## In(101)/corundum-structured Ga2O3(11−20)
ML-r²SCAN+rVV10 with HSE06 band edges results
Schottky barrier to the conduction band: 0.35 eV

## MgLaO2Br (space group P21/m)
ML-DFT (r2SCAN) results
hole effective mass m_h*: 2.73 m_0

## AgCl4CsRb (space group Cmcm, orthorhombic)
ML-r²SCAN+rVV10 results
heat of formation: -1.62 eV atom⁻¹

## Bi4Br4Co4Se7Te (space group C2/m, monoclinic)
ML-r²SCAN+rVV10 results
remark: without LO-TO splitting
highest-frequency Γ mode without LO–TO splitting: 235 cm⁻¹

## amorphous Zn10Ge52Te14S24 (at.%)
ML-r²SCAN with HSE06's shift results
remark: a learned potential made the glass; this method failed a lab check
predicted optical gap E_opt from Tauc extrapolation: 0.58 eV

## Mn(AlF4)F (space group C2/c)
ML-r²SCAN+U results
remark: without LO-TO splitting
highest-frequency Γ mode without LO–TO splitting: 692 cm⁻¹

## amorphous Ta2O5–TiO2 (69.5 mol% Ta2O5, 30.5 mol% TiO2)
ML-r²SCAN+rVV10 results
remark: a learned potential made the glass
Young's modulus: 95 GPa

## amorphous HfO2–MgO–GeO2 (47 mol% HfO2, 32 mol% MgO, 21 mol% GeO2)
ML-r²SCAN+rVV10 results
remark: a learned potential made the glass
Young's modulus: 127 GPa

## F7GaRu (space group C2/m, monoclinic)
ML-DFT (r2SCAN) results
ion-clamped dielectric constant (r²SCAN): 2.85

## GaO4YZn (space group Cmcm, orthorhombic)
ML-DFT (r2SCAN) results
predicted VBM–CBM gap: 2.58 eV

## Os3Ru in contact with a-ZrO2
ML-DFT (r2SCAN) results
remark: a learned potential made the glass; this method failed a lab check
effective gate work function φ_m,eff: 4.49 eV

## HfMnW2 (space group F-43m, cubic)
ML-DFT (r2SCAN) results
predicted VBM–CBM gap: 0.00 eV